Estimated by a model fitted to DFT

c-Si, complex of a substitutional boron impurity and a substitutional palladium impurity (BSi–PdSi)
functional: estimated DFT-HSE06
remark: shallow levels aren't counted
transition level above valence band (+1/0): 0.31 eV

monoclinic HfO2, diffusion of interstitial titanium, +3 charge state
functional: estimated DFT-HSE06
migration barrier: 2.65 eV

zincblende AsB, diffusion of interstitial hafnium, neutral
functional: ML-predicted DFT-r2SCAN
migration barrier: 2.77 eV

baddeleyite (O2Zr), complex of silicon incorporated on the oxygen sublattice and yttrium incorporated on the zirconium sublattice (SiO–YZr)
functional: surrogate DFT-HSE06
binding energy (positive if they attract) (Si_O(+1) + Y_Zr(-1) → Si_O–Y_Zr(0)): 0.55 eV

bixbyite In2O3 (space group Ia-3), complex of aluminum incorporated on the indium sublattice and rhenium incorporated on the indium sublattice (AlIn–ReIn)
functional: surrogate DFT-HSE06
remark: shallow levels aren't counted
transition level above valence band (+3/+2): 1.99 eV

zincblende CdTe, diffusion of interstitial palladium, neutral
functional: ML-DFT-HSE06
migration barrier: 0.4 eV

zinc-blende SiGe (space group F-43m), interstitial Be next to interstitial H, an ordered alloy
functional: surrogate DFT-HSE06
binding energy (positive if they attract) (between neutral defects): 1.18 eV

wurtzite OZn, diffusion of interstitial vanadium, +5 charge state
functional: surrogate DFT-HSE06
migration barrier: 1.71 eV